compound  symmetry  system  theory  remark  result
amorphous Al₀.₅₈Zr₀.₃₄Nb₀.₀₈O₁.₇₅  -  -  ML-r²SCAN+rVV10  a learned potential made the glass  density 4.27 g/cm³
SnSe(010) (Cmcm)/rhombohedral RbHoO₂(0001) heterointerface  -  -  ML-r²SCAN+rVV10 with HSE06 band edges  4f levels left out  valence offset (film less substrate) 0.07 eV
Ca₃Ga₂Se₆  R3  -  ML-HSE06  -  electronic permittivity 5.27
HfTiAs₄O₁₄  P6̄  -  ML-HSE06  -  estimated band gap 4.88 eV
tetragonal SnF₄(001) on top of cubic InAs(110)  -  -  ML-r²SCAN+rVV10  this method failed a lab check  work of separation 0.40 J/m²
(123̄0)-oriented Ta₃S₄ surface  P6₃/m  -  ML-RPBE  -  adsorption energy of N by RPBE -1.53 eV
Cs₂Ga₂As₃  P2₁/c  -  ML-r²SCAN+rVV10  -  estimated band gap 1.17 eV
CdInBr₂F  P2₁/m  -  ML-r²SCAN+rVV10  -  hole mass 1.55 m_e
WRu  Pmma  neutral W vacancy, W-rich  ML-r2SCAN  -  defect formation energy 2.70 eV
β-Al₁.₂₅In₀.₂₅Ga₀.₅O₃/β-Ga₀.₇₅Al₁.₂₅O₃ interface (substrate: β-In₀.₂₅Ga₁.₇₅O₃(010))  -  -  an ML model of a dielectric-dependent hybrid + SOC  this method failed a lab check  hole barrier from the first layer into the second -0.08 eV
Sn₀.₁₂₅Si₀.₈₇₅/Al₀.₀₆₂₅In₀.₉₃₇₅P interface (substrate: InP(110))  -  -  ML-HSE06 + SOC  this method failed a lab check  hole barrier from the first layer into the second 0.64 eV
La2Zn3Sn  Fmmm  -  ML-r2SCAN  -  estimated band gap 0.00 eV
amorphous SiAlOxNy (Si:Al = 94:6, O:N = 84:16)  -  -  ML-r2SCAN  a learned potential made the glass  estimated gap with tail states 4.16 eV
Mn₂Ge₂AsP  P2₁/m  -  ML-r2SCAN  -  energy of formation -0.15 eV per atom
Cs2SnSb2Te6  P-3  -  ML-r²SCAN+rVV10  -  bulk modulus 19.7 GPa
Y0.5Bi0.5InO3/KNb0.25Sb0.75O3 on Ba0.5Pb0.5HfO3(001)  -  -  an ML model of a dielectric-dependent hybrid + SOC  this method failed a lab check  electron barrier from the first layer into the second -2.62 eV
SrNiGa₄  Cmcm  -  ML-r2SCAN  -  plasma frequency 5.14 eV
(100)-oriented Zn₂Ge₅N₈ surface  P2₁/m  -  ML-r2SCAN  -  ionization potential 5.42 eV
(010)-oriented La₂Sn₃Co₄ surface  P2₁/c  -  ML-r2SCAN  -  work function 3.66 eV
Ta(110) on NiGe(111) (MnP structure)  -  -  ML-r²SCAN+rVV10  this method failed a lab check  work of separation 3.94 J/m²
GaSb₀.₃₁₂₅As₀.₆₈₇₅/Zn₀.₅₆₂₅Cd₀.₁₈₇₅Mg₀.₂₅Se interface (substrate: InP(001))  -  -  ML-HSE06 + SOC  this method failed a lab check  electron barrier from the first layer into the second 0.20 eV
(120)-oriented MgInPTe surface  Pmn2₁  -  ML-r²SCAN+rVV10  -  surface energy 0.57 J/m²
amorphous SiO2/HfO2 with an oxide layer of 50% Ba and 50% Sm  -  -  ML-r2SCAN  a learned potential made the glass; this method failed a lab check; the HfO2 is largely crystalline  threshold shift -1.003 V
stack with a mixed oxide of dysprosium (75%) and boron (25%) between amorphous SiO₂ and amorphous HfO₂  -  -  ML-r2SCAN  a learned potential made the glass; this method failed a lab check; the HfO2 is largely crystalline  threshold shift -0.310 V